Estimates, from a fitted model

For each compound: ML-estimated C13 [GPa]; ML-estimated volume per atom [Å^3]; ML-estimated characteristic Debye temperature [K]
Ir0.85Os0.15O2 = 220, 10.8, 410
CeTeH = 26, 23, 260
CuBrF = 14, 18.4, 190
hexagonal Pd2P (P-62m) = 150, 14.2, 200
PdHF5 = 17, 11.9, 260
CdClF = 35, 18.0, 240
HfFeO3 = 120, 11.4, 420
titanium dicarbide (TiC2) = 110, 9.5, 860
Li3Be2GeSbO8 = 66, 9.4, 620
Ag2MgF4 = 58, 13.2, 270
Tl3Al3CaIF13 = 23, 17.1, 240
P63mc La0.85Pr0.15N = 74, 18.4, 340
Bi0.4P0.6 = 31, 24, 210
SnTi3 = 66, 17.9, 300
MoSe1.72Te0.28 = 13, 21, 250
AgCuCs2H5 = 11, 19.2, 160